Values estimated by a neural network for materials that may not exist:

With ML-r2SCAN+rVV10 with HSE06 band edges, we obtain for an Ag$_{2}$O$_{3}$ (110) [Fdd2]/ZrO$_{2}$ (111) [P2$_{1}$/c] stack a valence offset (film less substrate) of 0.12 eV.